Rough figures, taken from calculations and perturbed at random

Crystal	Space group	Case	Theory	Result
Si$_2$N$_2$O	Cmc2$_1$	gallium hopping between interstitial positions, orthorhombic, singly positive	approximate HSE06	migration barrier (along [0 0 1]) 0.55 eV
beta-Ga$_2$O$_3$	C2/m	Ti$_{\mathrm{Ga}}$-In$_{\mathrm{Ga}}$ complex	approximate HSE06	binding energy (positive if they attract) (In_Ga(0) + Ti_Ga(0) → In_Ga–Ti_Ga(0)) 0 eV